{"formula": "β-Ga1.5In0.5O3/β-AlGaO3 heterojunction, pseudomorphic on β-Ga2O3(010)", "xc": "an ML model of a dielectric-dependent hybrid + spin-orbit coupling", "remark": "this method failed a lab check", "valence-band edge of the first layer above that of the second layer [eV]": 0.0}
{"formula": "β-AlIn0.5Ga0.5O3/β-Al1.5In0.25Ga0.25O3 on β-Al0.25Ga1.75O3(001)", "xc": "an ML model of a dielectric-dependent hybrid + spin-orbit coupling", "remark": "this method failed a lab check", "valence-band edge of the first layer above that of the second layer [eV]": 0.4}
{"formula": "BaTi0.25Hf0.75O3/Ba0.5Pb0.5Hf0.25Ti0.75O3 heterojunction, pseudomorphic on SrTiO3(001)", "xc": "an ML model of a dielectric-dependent hybrid + spin-orbit coupling", "remark": "this method failed a lab check", "valence-band edge of the first layer above that of the second layer [eV]": -1.0}
{"formula": "β-In0.25Al0.75GaO3/β-Ga1.5Al0.5O3 heterojunction, pseudomorphic on β-Ga2O3(010)", "xc": "an ML model of a dielectric-dependent hybrid + spin-orbit coupling", "remark": "this method failed a lab check", "valence-band edge of the first layer above that of the second layer [eV]": -0.1}
{"formula": "β-Al0.5In0.25Ga1.25O3/β-Ga0.75Al1.25O3 heterojunction, pseudomorphic on β-Al0.75Ga1.25O3(001)", "xc": "an ML model of a dielectric-dependent hybrid + spin-orbit coupling", "remark": "this method failed a lab check", "valence-band edge of the first layer above that of the second layer [eV]": 0.3}
{"formula": "PbSn0.5Hf0.5O3/Sr0.5Ba0.5HfO3 heterojunction, pseudomorphic on BiGa0.75In0.25O3(001)", "xc": "an ML model of a dielectric-dependent hybrid + spin-orbit coupling", "remark": "this method failed a lab check", "valence-band edge of the first layer above that of the second layer [eV]": 1.1}
{"formula": "β-Ga1.75In0.25O3/β-Al0.25In0.5Ga1.25O3 heterojunction, pseudomorphic on β-Al0.75In0.25GaO3(−201)", "xc": "an ML model of a dielectric-dependent hybrid + spin-orbit coupling", "remark": "this method failed a lab check", "valence-band edge of the first layer above that of the second layer [eV]": -0.2}
{"formula": "AgTaO3/Y0.5Bi0.5ScO3 on PbHfO3(001)", "xc": "an ML model of a dielectric-dependent hybrid + spin-orbit coupling", "remark": "this method failed a lab check", "valence-band edge of the first layer above that of the second layer [eV]": -0.1}
{"formula": "β-In0.5Al0.5GaO3/β-Ga1.5Al0.5O3 heterojunction, pseudomorphic on β-Ga2O3(−201)", "xc": "an ML model of a dielectric-dependent hybrid + spin-orbit coupling", "remark": "this method failed a lab check", "valence-band edge of the first layer above that of the second layer [eV]": 0.4}
{"formula": "KNbO3/PbHfO3 heterojunction, pseudomorphic on Ba0.5Ca0.5ZrO3(001)", "xc": "an ML model of a dielectric-dependent hybrid + spin-orbit coupling", "remark": "this method failed a lab check", "valence-band edge of the first layer above that of the second layer [eV]": -0.4}
{"formula": "La0.5Y0.5Al0.5Sc0.5O3/KNb0.25Ta0.75O3 heterojunction, pseudomorphic on K0.5Ag0.5NbO3(001)", "xc": "an ML model of a dielectric-dependent hybrid + spin-orbit coupling", "remark": "this method failed a lab check", "valence-band edge of the first layer above that of the second layer [eV]": 0.0}
{"formula": "KTa0.5Nb0.5O3/KTa0.25Nb0.75O3 on SrHfO3(001)", "xc": "an ML model of a dielectric-dependent hybrid + spin-orbit coupling", "remark": "this method failed a lab check", "valence-band edge of the first layer above that of the second layer [eV]": 0.0}
{"formula": "LaIn0.25Al0.75O3/LaAlO3 heterojunction, pseudomorphic on LSAT(001)", "xc": "an ML model of a dielectric-dependent hybrid + spin-orbit coupling", "remark": "this method failed a lab check", "valence-band edge of the first layer above that of the second layer [eV]": -0.1}
{"formula": "NaSbO3/Ba0.5Sr0.5Zr0.75Sn0.25O3 heterojunction, pseudomorphic on PbSnO3(001)", "xc": "an ML model of a dielectric-dependent hybrid + spin-orbit coupling", "remark": "this method failed a lab check", "valence-band edge of the first layer above that of the second layer [eV]": 0.0}
{"formula": "SrTi0.25Hf0.75O3/PbSnO3 heterojunction, pseudomorphic on Sr0.5Ca0.5HfO3(001)", "xc": "an ML model of a dielectric-dependent hybrid + spin-orbit coupling", "remark": "this method failed a lab check", "valence-band edge of the first layer above that of the second layer [eV]": -0.8}
{"formula": "PbTiO3/BaSnO3 on Ba0.5Pb0.5HfO3(001)", "xc": "an ML model of a dielectric-dependent hybrid + spin-orbit coupling", "remark": "this method failed a lab check", "valence-band edge of the first layer above that of the second layer [eV]": 1.5}
{"formula": "NaTa0.5Sb0.5O3/SrSnO3 on LaGaO3(001)", "xc": "an ML model of a dielectric-dependent hybrid + spin-orbit coupling", "remark": "this method failed a lab check", "valence-band edge of the first layer above that of the second layer [eV]": 0.0}
{"formula": "CaSnO3/SrSnO3 heterojunction, pseudomorphic on LaScO3(001)", "xc": "an ML model of a dielectric-dependent hybrid + spin-orbit coupling", "remark": "this method failed a lab check", "valence-band edge of the first layer above that of the second layer [eV]": 0.0}
{"formula": "SrTiO3/LaSc0.75Ga0.25O3 heterojunction, pseudomorphic on SrTiO3(001)", "xc": "an ML model of a dielectric-dependent hybrid + spin-orbit coupling", "remark": "this method failed a lab check", "valence-band edge of the first layer above that of the second layer [eV]": 0.3}
{"formula": "Na0.5K0.5TaO3/Ag0.5K0.5NbO3 heterojunction, pseudomorphic on Ca0.5Pb0.5HfO3(001)", "xc": "an ML model of a dielectric-dependent hybrid + spin-orbit coupling", "remark": "this method failed a lab check", "valence-band edge of the first layer above that of the second layer [eV]": -0.4}
{"formula": "NaTaO3/BaZrO3 heterojunction, pseudomorphic on LSAT(001)", "xc": "an ML model of a dielectric-dependent hybrid + spin-orbit coupling", "remark": "this method failed a lab check", "valence-band edge of the first layer above that of the second layer [eV]": -0.2}
{"formula": "β-Ga1.75In0.25O3/β-Al1.25In0.5Ga0.25O3 heterojunction, pseudomorphic on β-Al0.5In0.25Ga1.25O3(010)", "xc": "an ML model of a dielectric-dependent hybrid + spin-orbit coupling", "remark": "this method failed a lab check", "valence-band edge of the first layer above that of the second layer [eV]": 0.1}
{"formula": "La0.5Y0.5ScO3/CaSnO3 on SrZr0.5Ti0.5O3(001)", "xc": "an ML model of a dielectric-dependent hybrid + spin-orbit coupling", "remark": "this method failed a lab check", "valence-band edge of the first layer above that of the second layer [eV]": 0.8}
{"formula": "NaNbO3/NaTa0.25Sb0.75O3 on NaTa0.25Sb0.75O3(001)", "xc": "an ML model of a dielectric-dependent hybrid + spin-orbit coupling", "remark": "this method failed a lab check", "valence-band edge of the first layer above that of the second layer [eV]": 0.6}